Estimated by a model fitted to DFT

Calculations on the RuAl (100)/Sr3BiN (110) interface with ML-r²SCAN+rVV10 (remark: this method failed a lab check: work of separation) yield a work of interfacial separation of 2.26 J/m². Calculations on R-3m RbNdO2(0001) on P21/c ZrO2(110) with ML-r²SCAN+rVV10 yield a work of interfacial separation of 0.43 J/m². Calculations on the Sr2NI (0001)/ZnSe (110) interface with ML-r²SCAN+rVV10 yield a work of interfacial separation of 0.19 J/m². With ML-r²SCAN+rVV10, we obtain for the CaF2 (111)/RbHoS2 (0001) interface a work of interfacial separation of 0.16 J/m². Calculations on Cmcm BaPd(010) on Pnma PbCl2(100) with ML-r²SCAN+rVV10 (remark: this method failed a lab check: work of separation) yield a work of interfacial separation of 0.85 J/m². Calculations on the ZrPtGe (100)/PtGe2 (110) interface with ML-r²SCAN+rVV10 yield a work of interfacial separation of 3.27 J/m². With ML-r²SCAN+rVV10, we obtain for the Ti5Si3 (10-10)/Pt2B (0001) interface a work of interfacial separation of 4.76 J/m². Calculations on the TbHg (111)/Nb2GaC (0001) interface with ML-r²SCAN+rVV10 yield a work of interfacial separation of 3.22 J/m². With ML-r²SCAN+rVV10, we obtain for the YB12 (110)/cubic ZnS (110) interface (remark: this method failed a lab check: work of separation) a work of interfacial separation of 1.71 J/m². With ML-r²SCAN+rVV10, we obtain for Fm-3m PaAs(100) on Pm-3m YZn(100) a work of interfacial separation of 1.99 J/m². With ML-r²SCAN+rVV10, we obtain for the MoP2 (021)/DyH2 (111) interface a work of interfacial separation of 2.06 J/m². Calculations on Fm-3m Ac(111) on Fd-3m Si(110) with ML-r²SCAN+rVV10 (remark: this method failed a lab check: work of separation) yield a work of interfacial separation of 2.73 J/m². With ML-r²SCAN+rVV10, we obtain for Pm-3m ScPt(110) on Pm-3m YZn(110) a work of interfacial separation of 2.33 J/m². With ML-r²SCAN+rVV10, we obtain for I4/mcm Ni2B(101) on C2/c LaNbO4(22-1) (remark: this method failed a lab check: work of separation) a work of interfacial separation of 1.34 J/m². With ML-r²SCAN+rVV10, we obtain for P4/mmm NbIr(100) on Im-3m Na(100) a work of interfacial separation of 1.84 J/m². With ML-r²SCAN+rVV10, we obtain for P4/nmm SnO(001) on Fm-3m Ar(111) a work of interfacial separation of 0.1 J/m². With ML-r²SCAN+rVV10, we obtain for the Al (111)/CoAl2O4 (111) interface (remark: this method failed a lab check: work of separation) a work of interfacial separation of 1.51 J/m². With ML-r²SCAN+rVV10, we obtain for Pnma Ru2Si(001) on R-3m CsICl2(01-12) (remark: this method failed a lab check: work of separation) a work of interfacial separation of 1.5 J/m². With ML-r²SCAN+rVV10, we obtain for I41/amd Mo2N(101) on P63/mmc Ti2GaC(0001) a work of interfacial separation of 4.43 J/m². With ML-r²SCAN+rVV10, we obtain for P212121 BaGeO3(001) on P42/m La2Pd2O5(110) a work of interfacial separation of 1.07 J/m². Calculations on the ErSb (100)/YCu5 (0001) interface with ML-r²SCAN+rVV10 yield a work of interfacial separation of 1.99 J/m². With ML-r²SCAN+rVV10, we obtain for the TiRu (100)/V2B3 (010) interface a work of interfacial separation of 7.09 J/m². Calculations on Cu(001) on LaPO4(001) (monazite structure) with ML-r²SCAN+rVV10 (remark: this method failed a lab check: a work of adhesion's change between two substrates) yield a work of separation (WoS) of 0.79 J/m². Calculations on the Ag (100)/W2B (101) interface with ML-r²SCAN+rVV10 yield a work of interfacial separation of 2.92 J/m².